Surrogate-model predictions

Compound, Space group, System, Theory, Remark, Result
alpha-quartz GeO2, P3121, Cl on O's site next to Si on Ge's site, ML-HSE06, shallow levels aren't counted, transition level above valence band (+1/0) 5.11 eV
beta-gallium oxide, C2/m, defect pair of gallium-site rhenium and gallium-site iron, ML-HSE06, shallow levels aren't counted, transition level above valence band (+3/+2) 1.57 eV
α-alumina, -, defect pair of an oxygen vacancy and aluminum-site lithium, surrogate HSE06, shallow levels aren't counted, transition level above valence band (+1/0) 0.75 eV
GaAs (gallium arsenide), -, defect pair of gallium-site copper and gallium-site aluminum, ML-estimated HSE06, shallow levels aren't counted, transition level above valence band (0/-1) 0.16 eV